Machine-learning estimates, not calculations

With estimated r2SCAN+rVV10, we obtain for a P-3m1 PtSe2(0001)/Fm-3m PbF2(111) junction (remark: this method failed a lab check: work of separation) a work of separation (WoS) of 0.31 J/m².
Calculations on a Zr(0001) coating on rhombohedral perovskite-structured LaAlO3(11−20) with estimated r2SCAN+rVV10 (remark: this method failed a lab check: a work of adhesion's change between two substrates) yield an interfacial cleavage energy of 2.29 J/m².
Calculations on a Cmcm HfGe2(021)/Pm-3m VTc(111) junction with estimated r2SCAN+rVV10 yield a work of separation (WoS) of 4.07 J/m².
With estimated r2SCAN+rVV10, we obtain for a V(110) coating on ζ-Fe2N-structured Mo2C(111) (remark: this method has passed no lab check, and failed one on pairs that react) an interfacial cleavage energy of 4.72 J/m².
With estimated r2SCAN+rVV10, we obtain for I-42m Ag2ZnSnS4(001) on Pnma Ba3GeO(010) a work of separation (WoS) of 1.06 J/m².
Calculations on P6/mmm LaGa2(10-12) on Pnma TiSi(110) with estimated r2SCAN+rVV10 yield a work of separation (WoS) of 2.21 J/m².
With estimated r2SCAN+rVV10, we obtain for P-421c Pd4S(100) on P3112 V6C5(0001) a work of separation (WoS) of 4.52 J/m².
Calculations on a Fm-3m Cu(100)/P41212 SiO2(100) junction with estimated r2SCAN+rVV10 (remark: this method failed a lab check: work of separation) yield a work of separation (WoS) of 1.98 J/m².
Calculations on an I4/mmm WSi2(110)/Fd-3m YPt2(111) junction with estimated r2SCAN+rVV10 yield a work of separation (WoS) of 3.86 J/m².
With estimated r2SCAN+rVV10, we obtain for a Pmn21 Cu2MgSiSe4(110)/Pmc21 AlGaN2(110) [wurtzite (10-10)] junction a work of separation (WoS) of 0.91 J/m².
Calculations on a Pm-3m YAg(110)/Pnma Ba3GeO(010) junction with estimated r2SCAN+rVV10 (remark: this method failed a lab check: work of separation) yield a work of separation (WoS) of 1.04 J/m².
With estimated r2SCAN+rVV10, we obtain for a Pm-3m TbHg(100)/Fm-3m Al(111) junction a work of separation (WoS) of 2.3 J/m².
With estimated r2SCAN+rVV10, we obtain for a Fm-3m Ni(110)/Fddd RuAl2(111) junction (remark: this method failed a lab check: work of separation) a work of separation (WoS) of 3.76 J/m².
With estimated r2SCAN+rVV10, we obtain for Fm-3m Cs2PbCl6(111) on P-6m2 GaSe(0001) a work of separation (WoS) of 0.24 J/m².
With estimated r2SCAN+rVV10, we obtain for a R-3m HgIn(01-12)/Pm-3m TbMg(100) junction a work of separation (WoS) of 2.39 J/m².
Calculations on a Pnma Sb2S3(100)/Pnma GdScO3(100) junction with estimated r2SCAN+rVV10 yield a work of separation (WoS) of 0.68 J/m².
With estimated r2SCAN+rVV10, we obtain for a Pnma NiSi(001)/Cmc21 WP2(021) junction a work of separation (WoS) of 2.69 J/m².
Calculations on TiAl(101) on KCl(110) (rock salt structure) with estimated r2SCAN+rVV10 (remark: this method failed a lab check: a work of adhesion's change between two substrates) yield an interfacial cleavage energy of 0.56 J/m².
With estimated r2SCAN+rVV10, we obtain for a P63/mmc Tc(0001)/I4/mcm CuAl2(110) junction a work of separation (WoS) of 4.4 J/m².
With estimated r2SCAN+rVV10, we obtain for a Pnma Pt3Ge2(100)/Pnma HfSi(001) junction a work of separation (WoS) of 3.76 J/m².
Calculations on a Fd-3m HfMo2(100)/P63mc GaN(11-20) junction with estimated r2SCAN+rVV10 (remark: this method failed a lab check: work of separation) yield a work of separation (WoS) of 3.6 J/m².
With estimated r2SCAN+rVV10, we obtain for a P4/mmm TiAlN2(001) [rock salt (100)]/Pm-3m Ti3AlC(111) junction a work of separation (WoS) of 3 J/m².
Calculations on I4/mmm La2BiO2(103) on Pm-3m HfRu(111) with estimated r2SCAN+rVV10 yield a work of separation (WoS) of 2.31 J/m².
Calculations on P63/mmc Zr(0001) on P21/c LaVO4(010) with estimated r2SCAN+rVV10 (remark: this method failed a lab check: work of separation) yield a work of separation (WoS) of 2.36 J/m².
Calculations on Pmmn TaNi3(010) on I4/mmm PbF4(001) with estimated r2SCAN+rVV10 (remark: this method failed a lab check: work of separation) yield a work of separation (WoS) of 6.22 J/m².
Calculations on a P63/mmc Mg(10-11)/Fm-3m SrF2(110) junction with estimated r2SCAN+rVV10 (remark: this method failed a lab check: work of separation) yield a work of separation (WoS) of 0.55 J/m².
Calculations on a Be(0001) coating on rhenium diboride-structured ReB2(11−20) with estimated r2SCAN+rVV10 (remark: this method has passed no lab check, and failed one on pairs that react) yield an interfacial cleavage energy of 4.33 J/m².
With estimated r2SCAN+rVV10, we obtain for Fm-3m SrO(100) on Fm-3m SrCl2(111) a work of separation (WoS) of 0.26 J/m².
With estimated r2SCAN+rVV10, we obtain for an I41/amd Sn(100)/Pm-3m PaIr3(111) junction a work of separation (WoS) of 2.91 J/m².
Calculations on a Pm-3n V3Sn(110)/P4/mmm MnIr(110) junction with estimated r2SCAN+rVV10 yield a work of separation (WoS) of 4.99 J/m².
Calculations on Pm-3m Sc3InN(100) on Pm-3m ZrRh3(100) with estimated r2SCAN+rVV10 yield a work of separation (WoS) of 4.27 J/m².
Calculations on Im-3m Na(110) on P2/c ZnWO4(110) with estimated r2SCAN+rVV10 (remark: this method failed a lab check: work of separation) yield a work of separation (WoS) of 1.69 J/m².